{"compound": "C2/m Nb2Se(001) on R-3m KLaTe2(0001), fit 3", "method": "ML-r2SCAN+rVV10 with HSE06 band edges", "remark": "this method failed a lab check", "ΦBn [eV]": 1.74}